These calculated values have been blurred a little, so none is exact.

In this work, the E_seg relative to the bulk for the B-doped a-Ti0.50Ge0.50/Ge contact (sample 1, dopant on Ge site 2 in plane 2, with 4 Ge neighbors) at the approximate HSE06+SOC level is 0.06 eV.
Density functional theory with approximate r2SCAN (VASP, relaxed) puts the E_seg relative to the bulk for the Si-site phosphorus dopant surrounded by 5 Ti and 2 Ge within amorphous Ti0.62(Si,Ge)0.38 in contact with Si0.5Ge0.5 (site 3, sample 1) at -1.35 eV.
The E_seg relative to the bulk for substitutional Al on Ge site 3 (4 Ti, 2 Ge and 1 Si neighbors) in the amorphous Ti0.50(Si,Ge)0.50 contact film on Si0.5Ge0.5 (sample 4), according to approximate r2SCAN (Ansatz, unrelaxed, k points: 4), is -0.18 eV.
The table lists the approximate HSE06+SOC E_seg relative to the bulk for the Ga-doped a-Ti0.50Si0.50/Si contact (sample 1, dopant on Si site 1 in plane 5, with 4 Si neighbors) as -0.72 eV.
The value we adopt for the approximate r2SCAN (VASP, relaxed) E_seg relative to the bulk of a-Ti0.50(Si,Ge)0.50/Si0.5Ge0.5 contact sample 15 with the Ga dopant at void site 1 of the film (neighbours: 3 Ge, 2 Si) is about -0.6 eV.
The approximate r2SCAN (VASP, relaxed, spin orbit: False) result for the E_seg relative to the bulk of sample 7 of Si0.5Ge0.5 contacted by amorphous Ti0.50(Si,Ge)0.50 with the Si atom at site 1 of plane 1 (adjacent to 2 Ge and 2 Si) replaced by In is -0.67 eV.
Approximate r2SCAN (VASP, relaxed) predicts the E_seg relative to the bulk for wide sample 1 of the Si0.5Ge0.5/amorphous Ti0.50(Si,Ge)0.50 interface with Sn in place of Si at site 1 of layer 2 (surrounded by 3 Ge and 1 Si) to be -0.22 eV.
At the approximate r2SCAN (VASP, relaxed) level, the E_seg relative to the bulk for interstitial In in the amorphous film of an a-Mo0.33Si0.67/Si contact (site 2, 1 Mo and 7 Si neighbors, sample 3) is about -1.11 eV.
Here the E_seg relative to the bulk for substitutional C on Si site 1 (2 Ti and 3 Si neighbours) in plane 1 of the a-Ti0.50Si0.50/Si contact (wide sample 1) is given by approximate r2SCAN (VASP, unrelaxed) as about -0.5 eV.
Modelling interstitial carbon occupying a film void with no near neighbours (site 1) in model 4 of the amorphous Ti0.33Si0.67-on-silicon contact with approximate r2SCAN (VASP, relaxed), one finds that the E_seg relative to the bulk is about 0.84 eV.
At the approximate r2SCAN (VASP, relaxed, spin orbit: False) level, the E_seg relative to the bulk for sample 4 of Si0.5Ge0.5 contacted by amorphous Ni0.50(Si,Ge)0.50 with the Si atom at site 1 of plane 5 (adjacent to 1 Ge and 3 Si) replaced by In is about -0.32 eV.
At the approximate HSE06+SOC level, the E_seg relative to the bulk for P for Ge in the film (site 2, with 3 Ti and 3 Si as neighbours) at a contact of amorphous Ti0.50(Si,Ge)0.50 on Si0.5Ge0.5, sample 17 is about -1.22 eV.
Density functional theory with approximate r2SCAN (VASP, relaxed, spin orbit: False) puts the E_seg relative to the bulk for the Sn-doped a-Hf0.50Si0.50/Si contact (sample 3, dopant on Si site 1 in plane 3, with 4 Si neighbors) at -0.15 eV.
Question: For Sn_Si at the a-Ti0.50Si0.50/Si contact (sample 7, plane 1, site 1, neighbours: 3 Ti, 3 Si), what is the E_seg relative to the bulk in approximate HSE06+SOC? Answer: about -0.44 eV.
